Machine-learning estimates (not simulated directly).

ML-HSE06 run on SrLaAsSe [R3m], zirconium on the lanthanum site (remark: further charges may be stable) finished: (1+/0) charge transition level above the VBM = 1.32 eV
ML-r²SCAN with HSE06 band edges run on FrK₃Se₂ [Pmc2₁], potassium on the selenium site (remark: further charges may be stable) finished: (1+/0) charge transition level above the VBM = 2.39 eV
ML-r²SCAN with HSE06 band edges run on Rb₂C₂ (rubidium acetylide) [Pnma], carbon self-interstitial (remark: further charges may be stable) finished: (1+/0) charge transition level above the VBM = 2.10 eV
ML-r²SCAN with HSE06 band edges run on Lu₁₁Y₅O₂₄ [C2], lutetium on the yttrium site (remark: further charges may be stable) finished: (1+/0) charge transition level above the VBM = 0.59 eV
ML-r²SCAN with HSE06 band edges run on Zn₂GaPN₄ [Pmn2₁], nitrogen on the gallium site (remark: further charges may be stable) finished: (1+/0) charge transition level above the VBM = 1.22 eV
ML-HSE06 run on CsCdF₃ (cesium cadmium fluoride) [P6₃/mmc], fluorine self-interstitial (remark: further charges may be stable) finished: (1+/0) charge transition level above the VBM = 0.76 eV
ML-r2SCAN run on SiC (silicon carbide) [F4̄3m], oxygen on the carbon site (remark: further charges may be stable) finished: (1+/0) charge transition level above the VBM = 2.02 eV
ML-DD-RSH-CAM run on Y₂O₃ (yttrium oxide) [P3̄m1], vanadium on the yttrium site (remark: further charges may be stable) finished: (1+/0) charge transition level above the VBM = 2.96 eV